* Li4In6Se11 in C2, (100) slab: ML-r2SCAN+rVV10 ionization energy 6.05 eV